In₅Bi₇Au₂Se₈ (Immm, #71) was studied in ML-r2SCAN, where its Drude plasma frequency equals 3.26 eV.

amorphous Si67B23Fe10 oxide was studied in ML-r²SCAN+rVV10 (remark: a learned potential made the glass), where its mass per unit volume equals 2.30 g/cm3.

Mn at the Ga position (Mn(Ga)) in AgHg₂GaS₄ (I4̄2m, #121) was studied in ML-r²SCAN with HSE06 band edges (remark: further charges may be stable), where its E(0/−1) - E_VBM equals 0.66 eV.

Within ML-r²SCAN+rVV10, the (001) surface of C18H15N3O4 (P-1) is found to have a surface energy per unit area of 0.12 J m⁻².

Within ML-r²SCAN+rVV10, CsK(OH)₂ (P2₁, #4) is found to have a bulk modulus of 25.7 GPa.

Within ML-r2SCAN, a film of Sn₃Zn on amorphous HfO₂ (remark: a learned potential made the glass; this method failed a lab check) is found to have a gate electrode EWF of 4.16 eV.

N at the S position (N(S)) in K₆Cu₃Bi₂SbH₃S₁₂ (P1̄, #2) was studied in ML-HSE06 (remark: further charges may be stable), where its E(0/−1) - E_VBM equals 1.00 eV.

Within ML-HSE06, BiMg₂InO₆ (R3, #146) is found to have an ion-clamped dielectric constant of 4.18.